## Sr3Mg2Cu2As4 [P-3m1, no. 164], As_i defect
ML-HSE06 results
remark: further charges may be stable
trap level E_t − E_v (+1/0): 0.0 eV

## GaAl2N3 [Cm], N on Al's site
ML-r2SCAN with HSE06 band edges results
remark: further charges may be stable
trap level E_t − E_v (+1/0): 2.2 eV

## Ag2HgSiS4 [Pmn21, no. 31], P_Si defect
ML-HSE06 results
remark: further charges may be stable
trap level E_t − E_v (+1/0): 1.7 eV

## GeO (germanium(II) oxide) [Pca21, no. 29], Al_Ge defect
ML-HSE06 results
remark: further charges may be stable
trap level E_t − E_v (+1/0): 0.9 eV

## ordered Cd0.5Zn0.5Se [P3m1, no. 156], Zn_Se defect
ML-HSE06 results
remark: further charges may be stable
trap level E_t − E_v (+1/0): 1.4 eV

## AgCuZnSnTe4 [I-4, no. 82], Ba_Ag defect
ML-r2SCAN+rVV10 with HSE06 band edges results
remark: further charges may be stable
trap level E_t − E_v (+1/0): 0.4 eV

## NaP (sodium monophosphide) [P212121, no. 19], B_P defect
ML-HSE06 results
remark: further charges may be stable
trap level E_t − E_v (+1/0): 0.2 eV

## CuSbS3 [R-3, no. 148], Se_Sb defect
ML-r2SCAN+rVV10 with HSE06 band edges results
remark: further charges may be stable
trap level E_t − E_v (+1/0): 0.5 eV

## CaMn2Ge3N8 [Pm], Pr on Ge's site
ML-HSE06 results
remark: further charges may be stable; 4f levels left out
trap level E_t − E_v (+1/0): 0.5 eV

## Ag2O3 (disilver trioxide) [Fdd2, no. 43], C_O defect
ML-HSE06 results
remark: further charges may be stable
trap level E_t − E_v (+1/0): 1.3 eV

## BaB2Se6 [Cmce], I on Se's site
ML-r2SCAN with HSE06 band edges results
remark: further charges may be stable
trap level E_t − E_v (+1/0): 1.1 eV

## AgZn2AlS4 [I-42m], Cu on Ag's site
ML-HSE06 results
remark: further charges may be stable
trap level E_t − E_v (+1/0): 0.3 eV

## KYO2 [R-3m, no. 166], V_O defect
ML-DD-RSH-CAM results
remark: further charges may be stable
trap level E_t − E_v (+1/0): 5.5 eV

## LuTaO4 (lutetium orthotantalate) [C2/c, no. 15], W_Ta defect
ML-r2SCAN with HSE06 band edges results
remark: further charges may be stable
trap level E_t − E_v (+1/0): 3.9 eV

## AgZnInSe3 [Cm, no. 8], In_Zn defect
ML-r2SCAN+rVV10 with HSE06 band edges results
remark: further charges may be stable
trap level E_t − E_v (+1/0): 0.9 eV

## ScTaO4 [P2/c], interstitial Ta
ML-DD-RSH-CAM results
remark: further charges may be stable
trap level E_t − E_v (+1/0): 5.4 eV

## Zn2AlO2N [Cmc21], Ti on Al's site
ML-DD-RSH-CAM results
remark: further charges may be stable
trap level E_t − E_v (+1/0): 3.9 eV

## Cu2BeSnSe4 [I-4], Mo on Cu's site
ML-r2SCAN with HSE06 band edges results
remark: further charges may be stable
trap level E_t − E_v (+1/0): 0.8 eV

## KNa4SbO5 [C2/m, no. 12], Na_i defect
ML-r2SCAN with HSE06 band edges results
remark: further charges may be stable
trap level E_t − E_v (+1/0): 3.6 eV

## CaSc2TiO6 [R3, no. 146], Pd_Ti defect
ML-r2SCAN with HSE06 band edges results
remark: further charges may be stable
trap level E_t − E_v (+1/0): 1.2 eV

## GaCuPdRuO6 [P-1, no. 2], O_i defect
ML-HSE06 results
remark: further charges may be stable
trap level E_t − E_v (+1/0): 0.5 eV

## Ba3Sn2 [P43212, no. 96], Sb_Sn defect
ML-r2SCAN with HSE06 band edges results
remark: further charges may be stable
trap level E_t − E_v (+1/0): 0.7 eV

## Ca6CrN5 [P21/c, no. 14], N_i defect
ML-r2SCAN with HSE06 band edges results
remark: further charges may be stable
trap level E_t − E_v (+1/0): 0.6 eV

## K2AuP [Cmcm], Tm on Au's site
ML-DD-RSH-CAM results
remark: further charges may be stable; 4f levels left out
trap level E_t − E_v (+1/0): 1.1 eV

## ZrO2 (zirconium oxide) [P42/mnm, no. 136], Cl_O defect
ML-r2SCAN with HSE06 band edges results
remark: further charges may be stable
trap level E_t − E_v (+1/0): 4.8 eV

## inverse perovskite Sr3GeO [Pnma, no. 62], As_Ge defect
ML-r2SCAN+rVV10 with HSE06 band edges results
remark: further charges may be stable
trap level E_t − E_v (+1/0): 0.7 eV

## ordered In0.5Al0.5N [Pna21, no. 33], H_i defect
ML-HSE06 results
remark: further charges may be stable
trap level E_t − E_v (+1/0): 2.7 eV

## ordered Mg0.5Zn0.5Se [Cm, no. 8], Sc_Mg defect
ML-r2SCAN+rVV10 with HSE06 band edges results
remark: further charges may be stable
trap level E_t − E_v (+1/0): 2.6 eV

## Ag5IF4 [C2/m, no. 12], V_I defect
ML-r2SCAN with HSE06 band edges results
remark: further charges may be stable
trap level E_t − E_v (+1/0): 1.0 eV

## Hf3N4 (trihafnium tetranitride) [I-43d, no. 220], O_N defect
ML-HSE06 results
remark: further charges may be stable
trap level E_t − E_v (+1/0): 1.9 eV

## ZnGaON [Pca21], Cl on O's site
ML-r2SCAN with HSE06 band edges results
remark: further charges may be stable
trap level E_t − E_v (+1/0): 2.7 eV

## Sr6CaZr(BO3)6 [R-3, no. 148], V_B defect
ML-r2SCAN with HSE06 band edges results
remark: further charges may be stable
trap level E_t − E_v (+1/0): 1.7 eV